Properties predicted by machine learning

ML-DFT (r2SCAN) run on barium monoferrite in #9 finished: static dielectric constant = 12.9
ML-DFT (r2SCAN) run on TaNi₃ on top of InAs(001) finished: interfacial energy = 1.01 J m⁻²